Estimated by a model fitted to DFT

P-3m1 Ba5Ta4O15(0001) on R-3 CaSnF6(11-20) by estimated r²SCAN+rVV10 -> work of separation per unit area 0.5 J m⁻²
P4/nmm NdOCl(001) on Pnnm InS(100) by estimated r²SCAN+rVV10 -> work of separation per unit area 0.3 J m⁻²
CuSe2 (010) grown on TiAl (110) by estimated r²SCAN+rVV10 -> work of separation per unit area 2.7 J m⁻²
La2O2Se (0001) grown on As2Te3 (001) by estimated r²SCAN+rVV10 -> work of separation per unit area 0.4 J m⁻²